Machine-learning estimates, not calculations

{"formula": "CuZn(110) on Si-ended Ti3SiC2(0001) (312 MAX structure)", "xc": "estimated r²SCAN+rVV10", "remark": "this method has passed no lab check, and failed one on pairs that react", "interface separation energy [J/m2]": 2.69}
{"formula": "Li₂O(111) (Fm3̄m) on a GaSb(111)B (F4̄3m) substrate", "xc": "estimated r²SCAN+rVV10", "work of separation per unit area [J/m2]": 0.56}
{"formula": "CdAs₂(100) (I4₁22) on a BaAl₂O₄(0001) (P6₃22) substrate", "xc": "estimated r²SCAN+rVV10", "work of separation per unit area [J/m2]": 0.76}
{"formula": "Au(110) (Fm3̄m) on a BaH₂(001) (Pnma) substrate", "xc": "estimated r²SCAN+rVV10", "remark": "this method failed a lab check: work of separation", "work of separation per unit area [J/m2]": 1.39}
{"formula": "I4/mmm In(001) on P4/mmm TaRu(110)", "xc": "estimated r²SCAN+rVV10", "work of separation per unit area [J/m2]": 2.76}
{"formula": "MnBi(101̄0) (P6₃/mmc) on a NiAl(110) (Pm3̄m) substrate", "xc": "estimated r²SCAN+rVV10", "work of separation per unit area [J/m2]": 1.44}
{"formula": "V₃Si(110) (Pm3̄n) on a LaAlO₃(110) (Pm3̄m) substrate", "xc": "estimated r²SCAN+rVV10", "remark": "this method failed a lab check: work of separation", "work of separation per unit area [J/m2]": 2.43}
{"formula": "Ni₃Sn₄(201̄) (C2/m) on a Mn₂Au(001) (I4/mmm) substrate", "xc": "estimated r²SCAN+rVV10", "work of separation per unit area [J/m2]": 2.78}
{"formula": "Pt₃Ge(101) (I4/mcm) on a Sm(0001) (P6₃/mmc) substrate", "xc": "estimated r²SCAN+rVV10", "work of separation per unit area [J/m2]": 3.9}
{"formula": "YRh₂(111) (Fd3̄m) on a MgAu(110) (Pm3̄m) substrate", "xc": "estimated r²SCAN+rVV10", "work of separation per unit area [J/m2]": 2.6}
{"formula": "ThO₂(110) (Fm3̄m) on a CsHgF₃(110) (Pm3̄m) substrate", "xc": "estimated r²SCAN+rVV10", "work of separation per unit area [J/m2]": 1.06}
{"formula": "LiGa(110) (Fd3̄m) on a Cu(110) (Fm3̄m) substrate", "xc": "estimated r²SCAN+rVV10", "work of separation per unit area [J/m2]": 2.65}